Properties predicted by machine learning for real and hypothetical materials:

AgGaTe<sub>2</sub>(101) (I-42d) covered by SnS(100) (Pnma) | ML-r2SCAN+rVV10 (remark: this method failed a lab check) | work of separation W<sub>sep</sub> 0.3 J m⁻²
CuZn(110) on CeO2(110) (fluorite structure) | ML-r2SCAN+rVV10 (remark: this method failed a lab check) | work of separation W<sub>sep</sub> 1.2 J m⁻²
amorphous (Nb<sub>2</sub>O<sub>5</sub>)<sub>0.5</sub>(P<sub>2</sub>O<sub>5</sub>)<sub>0.27</sub>(Bi<sub>2</sub>O<sub>3</sub>)<sub>0.23</sub> | ML-r2SCAN with HSE06's shift (remark: a learned potential made the glass; this method failed a lab check) | predicted optical band gap E<sub>g</sub> from the Tauc plot 4.1 eV
titanium(IV) carbonate (Ti(CO<sub>3</sub>)<sub>2</sub>) in R-3, Sn interstitial | an ML model of the study of a defect (r2SCAN+rVV10, against HSE06's band edges, with one trapped carrier's self-interaction removed) (remark: further charges may be stable) | defect formation energy at mid-gap under the most favorable growth conditions -0.2 eV
Ba2 I8 Zr1 in Pnma | ML-HSE06 | ε<sub>∞</sub> 4.7
Cd(10-10)/monolayer TiS<sub>3</sub> | ML-r2SCAN+rVV10 with HSE06 band edges (remark: this method failed a lab check) | n-type Schottky barrier 0.2 eV
LaPO4 in I41/amd | ML-r2SCAN | orientation-averaged linear expansion coefficient α(300 K) 4 ×10⁻⁶ K⁻¹
Zn2SnSiP4 in I-4, C on P's site | ML-r2SCAN with HSE06 band edges (remark: further charges may be stable) | trap level E<sub>t</sub> − E<sub>v</sub> (+/0) 0.0 eV
Ge4 Hf3 La8 Mg9 N2 Se3 in Pm-3m | ML-r2SCAN | predicted E<sub>g</sub> 0.0 eV
C<sub>8</sub>H<sub>12</sub>BrNO<sub>3</sub> in P1, vacancy-mediated Br self-diffusion, ion charge: 1, path: the easiest | ML-r2SCAN+rVV10 on a learned potential's paths | E<sub>mig</sub> 0.9 eV
Fe16 Mn1 Si8 Ti7 in Fm-3m, (311) surface | ML-r2SCAN | meta-GGA (r2SCAN) adsorption energy for *F -2.3 eV
Mg(0001) on a Ru-terminated RuSi(111) substrate | ML-r2SCAN+rVV10 (remark: this method failed a lab check) | work of separation W<sub>sep</sub> 2.3 J m⁻²
K2 Sn1 Sr1 Te4 in P1 | ML-r2SCAN+rVV10 | modulus of elasticity in shear 8 GPa
NaSbO<sub>3</sub>/LaAl<sub>0.5</sub>In<sub>0.5</sub>O<sub>3</sub>, coherently strained to (001)-oriented SrTiO<sub>3</sub> | an ML model of a dielectric-dependent hybrid + spin-orbit coupling (remark: this method failed a lab check) | conduction-band edge of LaAl<sub>0.5</sub>In<sub>0.5</sub>O<sub>3</sub> above that of NaSbO<sub>3</sub> 3.7 eV
HfAs2Se6 in R3 | ML-r2SCAN+rVV10 | hole effective mass m<sub>p</sub>* 1.3 mₑ
amorphous Ge<sub>51</sub>Te<sub>15</sub>Se<sub>34</sub> (at.%) | ML-r2SCAN+rVV10 (remark: a learned potential made the glass) | energy of formation 0.0 eV per atom